Sb(0001) on NaTaO3(010) (orthorhombic perovskite structure)
functional: ML-r2SCAN+rVV10
remark: this method failed a lab check
reversible work per unit area to separate the interface into two free surfaces: 0.3 J/m^2

PbZrO3/K0.5Na0.5NbO3 on AgNb0.75Sb0.25O3(001)
functional: an ML model of a dielectric-dependent hybrid + SOC
remark: this method failed a lab check
conduction-band edge of K$_{0.5}$Na$_{0.5}$NbO$_3$ above that of PbZrO$_3$: -1.1 eV

amorphous ZrO$_2$ covered by crystalline Zr$_3$MoC$_4$, with 4.5 O/nm² at the interface
functional: ML-r2SCAN meta-GGA
remark: a learned potential made the glass; this method failed a lab check
effective work function of the metal on the dielectric: 3.6 eV

V$_5$Sn$_4$Mn (space group No. 123), interchange of one Sn atom and one V atom, charge: 0
functional: ML-r2SCAN meta-GGA
antisite pair formation energy (nearby sites): 1.5 eV

melt-quenched amorphous Si$_{0.53}$La$_{0.47}$O$_{1.56}$N$_{0.14}$
functional: ML-HSE06 hybrid DFT
remark: a learned potential made the glass
predicted band gap E$_g$ including band-tail states: 5.0 eV

KNa3Ag2P2 (space group Pm), (001) surface
functional: ML-r2SCAN+rVV10
IP: 2.4 eV

PbAlF$_5$ (space group No. 87)
functional: ML-r2SCAN meta-GGA
m$_e$*: 0.9 m0

Cs$_2$K$_2$HgSb$_2$ (space group No. 166)
functional: ML-HSE06+D3
predicted electronic band gap: 1.4 eV

InAs/In0.6875Ga0.3125As0.5P0.5 on InP(001)
functional: ML-HSE06 + SOC
remark: this method failed a lab check
conduction-band edge of In$_{0.6875}$Ga$_{0.3125}$As$_{0.5}$P$_{0.5}$ above that of InAs: 0.3 eV

Ti8ReSi2 (space group C2/m)
functional: ML-r2SCAN meta-GGA
predicted electronic band gap: 0.0 eV

Zn(0001) on In2O3(01−12) (corundum structure)
functional: ML-r2SCAN+rVV10 with HSE06 band edges
n-type Schottky barrier: -0.2 eV

melt-quenched amorphous ZrO$_2$–La$_2$O$_3$–Ta$_2$O$_5$ (75 mol% ZrO$_2$, 18.1 mol% La$_2$O$_3$, 6.9 mol% Ta$_2$O$_5$)
functional: ML-r2SCAN meta-GGA
remark: a learned potential made the glass
static relative permittivity ε$_r$: 24

ThGe (space group No. 63)
functional: ML-r2SCAN meta-GGA
shear modulus of elasticity: 39 GPa

NaBa(OH)$_3$·3H$_2$O (space group No. 2)
functional: ML-r2SCAN+rVV10
effective mass (holes): 12 m0

KCd$_4$SbP$_2$ (space group No. 166)
functional: ML-HSE06 hybrid DFT
predicted electronic band gap: 0.2 eV

a-SiO$_2$/a-HfO$_2$ (oxide layer: 75% Y + 25% Sr)
functional: ML-r2SCAN meta-GGA
remark: a learned potential made the glass; this method failed a lab check; the HfO2 is largely crystalline
shift in threshold voltage: -0.64 V